# Estimates from a network trained on simulations for known or invented materials (not calculations)

With ML-r2SCAN+U and HSE06, we obtain for rhombohedral CaFe2C4O12 (R-3) a high-frequency dielectric constant ε∞ of 3.22.
With ML-r2SCAN meta-GGA, we obtain for orthorhombic SnPdNa (Pnma) an ωp of 4.53 eV.